A fitted model's guesses for real and hypothetical materials

According to ML-HSE06 on a learned potential's paths, V(O) migration in B3ScO6 in #148 (ion charge: -2, path: the easiest) has a migration barrier of 0.9 eV.
At the ML-HSE06 + SOC level, InSb/In0.6875Al0.25Ga0.0625P on GaSb(001) (remark: this method failed a lab check) shows an electron barrier from the first layer into the second of -0.1 eV.
According to ML-r2SCAN+rVV10, the ZrC(100)–1L-Bi2Te3 interface has a unrelaxed work of separation of 0.5 J/m².
According to ML-r2SCAN+rVV10, R-3m Bi(0001) on C2/c SrSiO3(11-1) (remark: this method failed a lab check) has a work of separation of 0.3 J/m².
At the ML-DFT-HSE06 level, K24Cr7VO28 in #1 shows an estimated band gap of 2.6 eV.
At the ML-r2SCANh level, CaCN2 in R-3m shows an electronic permittivity of 3.1.
According to ML-r2SCAN+rVV10, C8H10 in P21/c has a bulk modulus of 12 GPa.
According to ML-r2SCAN+rVV10, a-(SiO2)0.561(BaO)0.269(Y2O3)0.088(B2O3)0.082 (remark: a learned potential made the glass) has a Young's modulus of 58 GPa.
At the ML-r2SCAN+rVV10 level, a cubic CdS(110)/KCl(100) junction (remark: this method failed a lab check) shows a work of separation of 0.3 J/m².
According to ML-DFT-r2SCAN, the a-SiO2/a-HfO2 interface with Ta–Y oxide interlayer (cation ratio 75:25) (remark: a learned potential made the glass; this method failed a lab check; the HfO2 is largely crystalline) has a threshold shift of -0.17 V.
At the ML-r2SCAN+rVV10 with HSE06 band edges level, GaS(0001) on a RbLaO2(0001) substrate shows a valence offset (film less substrate) of -1.4 eV.
According to ML-r2SCAN with HSE06 band edges, Pd2Ge on ZnO(0001) (remark: this method failed a lab check) has an electron barrier of 0.2 eV.
At the ML-DFT-HSE06 level, AgSr3(CO3)4 in C2 shows an electronic permittivity of 3.3.
At the ML-DFT-r2SCAN level, the (001) surface of Ca3MgSe4 in Immm (from the bulk band edges) shows an ionization energy of 5.0 eV.
At the ML-DFT-r2SCAN level, a dilute Hf solute in Cu in Fm-3m shows a heat of solution from its element of 0.6 eV.
According to ML-r2SCAN with HSE06 band edges, a substitutional Al impurity at the U site (Al(U)) in Cs2UAs2O9 in #59 (in the growth limit that most favours this defect) (remark: further charges may be stable) has a formation energy with Fermi level in mid gap of 3.2 eV.
At the ML-DFT-r2SCAN level, La3Zn2Ga4 in #12 shows a plasma frequency of 2.8 eV.
At the ML-DFT-r2SCAN level, a dilute Cu solute in La in P63/mmc shows a heat of solution from its element of 0.4 eV.
At the ML-r2SCAN+rVV10 level, GdOBr in #62 (300 K) shows an isotopically pure lattice thermal conductivity of 4 W/(m K).
At the ML-DFT-r2SCAN level, SrRuRhSc2 in #119 shows a formation energy of -0.5 eV per atom.
At the ML-DFT-r2SCAN level, Ta4Au2C3 in P-3m1 shows a bulk modulus of 241 GPa.
At the ML-r2SCAN+rVV10 level, KHoTe2 in #166 (remark: without LO-TO splitting) shows a highest zone-center phonon of 155 cm⁻¹.
According to ML-r2SCAN+rVV10, amorphous Al77C23 oxynitride with 58% N (remark: a learned potential made the glass) has a density of 3.2 g/cm³.
At the ML-DFT-r2SCAN level, SrSnWO6 in #163 shows a hole mass of 5 m_e.
According to ML-r2SCAN+rVV10, Fe(110) bonded to zinc blende-type BP(110) (remark: this method failed a lab check) has a work of separation of 3.3 J/m².
At the ML model of a dielectric-dependent hybrid + SOC level, the β-Ga2O3–β-AlGa0.75In0.25O3 heterointerface, pseudomorphic on β-Al0.75Ga1.25O3(001) (remark: this method failed a lab check) shows a hole barrier from the first layer into the second of 0.1 eV.
According to ML-DFT-r2SCAN, Gd2SbAs in R-3m has a shear modulus of 45 GPa.
According to ML-DFT-r2SCAN, a neutral Sc vacancy (V(Sc)) in ScTi4Mn2 in #139 (Sc-rich limit) has a formation energy of 2.6 eV.
According to ML-DFT-HSE06, a substitutional Sb impurity at the C site (Sb(C)) in C23H40N2O5 in #1 (remark: further charges may be stable) has a transition level above valence band (+1/0) of 2.3 eV.
At the ML-DFT-r2SCAN level, a (210) slab of ZrWSi in #62 shows a surface energy of 2.3 J/m².
At the ML-DFT-r2SCAN level, Hf2Mn17S21 in #63 shows a plasma frequency of 0.8 eV.
According to ML-r2SCAN+rVV10, a GeAsSe(001)/SrAu2O4(100) junction (remark: this method failed a lab check) has a work of separation of 1.1 J/m².